# Estimates from a network trained on simulations for real and hypothetical materials (not simulated directly)

Calculations on the (10-11) surface plane of trigonal CaCd2Sb2 in P-3m1 with ML-RPBE yield an Ead of N using RPBE of 1.74 eV. Calculations on the (0001) surface plane of hexagonal Bi5Mn in P-62m with ML-RPBE yield an Ead of N using RPBE of 1.36 eV. With ML-BEEF-vdW, on RPBE's structures, we obtain for the (1 0 0) surface plane of cubic Co3MnN in Pm-3m an adsorption energy ΔE_H calculated with the BEEF-vdW functional of -0.44 eV. Calculations on the (0001) surface of YSF in R-3m with an ML model of the study of adsorption in HSE06+D4 (starting from r2SCAN's structures) yield an E_ads of H2O (HSE06+D4) of -0.81 eV.